Estimates from a network trained on simulations for known or invented materials (not simulated directly)

When a boron atom occupying a silicon lattice site in Ge$_{3}$Si (P$\bar{4}$m2) is calculated with an ML model of the study of a defect (r2SCAN, against HSE06's band edges) (remark: further charges may be stable), the defect's formation energy in mid-gap, under the growth that favours it is 0.73 eV. When BaSrGa (I4mm) is calculated with ML-DFT-r2SCAN, the bulk modulus is 18.1 GPa. We ran ML-r2SCAN, quasi-harmonic to first order on LaAgSb$_{2}$O$_{5}$ (Pca2$_{1}$) and found that its mean linear thermal expansion at 300 K by r2SCAN is 10.2 10⁻⁶/K. We ran ML-DFT-r2SCAN on the (103) facet of Mg$_{2}$CoGa$_{8}$ (P4/mmm) and found that its surface energy is 0.74 J/m². We ran ML-r2SCAN+rVV10 with HSE06 band edges on an aluminum atom occupying a beryllium lattice site in Be$_{3}$MnS$_{4}$ (I$\bar{4}$2m) (in the growth that favours it most) (remark: further charges may be stable) and found that its formation energy with Fermi level in mid gap is -0.05 eV. When PdPtAgAu (R3m) is calculated with ML-DFT-HSE06, the predicted band gap is 0.00 eV. When double perovskite NaLaMgTeO$_{6}$ is calculated with ML-DFT-r2SCAN, the mean electron effective mass is 0.57 electron masses. We ran ML-r2SCAN+U on Ni$_{2}$U$_{2}$O$_{7}$ (Imma) (remark: without LO-TO splitting) and found that its highest zone-center phonon frequency is 737 cm⁻¹.